# Properties predicted by machine learning for materials that may not exist (not calculations)

- Sr3Co2Si4O14 (C2/c): ML-r2SCAN+U formation energy -2.81 eV/atom
- Sn₂NiY₂ (C2/m): ML-r²SCAN plasma frequency 2.58 eV
- Nd(HCO2)3 (R3m): ML-r²SCAN static dielectric constant 7.0
- single-layer SnS₂/TaC (100) interface: ML-r2SCAN+rVV10 unrelaxed work of separation 1.32 J/m²